Machine-learning estimates, not calculations

ML-estimated r2SCAN+rVV10 gives I4/mmm MoSi2 (110) on top of P3121 BeF2 (10-10) (remark: this method failed a lab check: work of separation) a work of separation of 0.63 J/m².
ML-estimated r2SCAN+rVV10 predicts that Pnnm Pd2B(110) on Pbcn W2C(101) has a work of separation of 3.97 J/m².
ML-estimated r2SCAN+rVV10 gives P42/n Nb3Si (100) on top of Pnma GdScO3 (110) (remark: this method failed a lab check: work of separation) a work of separation of 2.43 J/m².
ML-estimated r2SCAN+rVV10 gives Pm-3m HoRh (111) on top of C2/m Ni3Sn4 (001) a work of separation of 2.9 J/m².